Estimates, from a fitted model

# ML-estimated elastic constant C11 [gigapascals]; ML-estimated highest optical mode frequency [cm⁻¹]; ML-estimated formation enthalpy [eV/atom]; ML-estimated indentation hardness [GPa]; ML-estimated bulk modulus K [GPa]
LaCd3, 77, 140, -0.34, 1.57, 53
nickel manganese fluoride (Ni₅₄Mn₂₃F₂₃), 185, 330, -0.9, 3.03, 132
intermetallic Ce₃NbW₂, 108, 220, 0.02, 2.31, 72
ScRbTe₃O₈ [#156], 69, 810, -1.8, 3.23, 32.3
NaCa₁₀As₇Se₂₈, 52, 310, -1.0, 1.48, 32.2
Fe₆In₄Ca₃Se₆S₁₂, 75, 370, -0.9, 2.07, 42.8
molybdenum tungsten antimonide (Mo₂.₇₅W₀.₂₅Sb₇), 178, 260, -0.06, 4.07, 116
InScH6, 78, 1900, -0.07, 2.63, 36.4
Cs2MgF4, 62, 450, -3.4, 1.43, 32.9
intermetallic Ho₀.₁₅W₀.₈₅, 353, 260, 0.04, 7.2, 239
intermetallic LaFe₄Al₈, 240, 400, -0.36, 8.4, 114
La2CrBr9, 40.2, 240, -1.9, 1.00, 26.0
manganese nitride (Mn₃N), 254, 570, -0.31, 9.3, 149
KPH₂F₄ [#122], 23.5, 1800, -2.1, 1.04, 13.6
Li0.9977Au0.0023, 12.9, 330, -0.02, 0.067, 12.2
Pr2Ti2O7, 300, 770, -3.6, 9.6, 169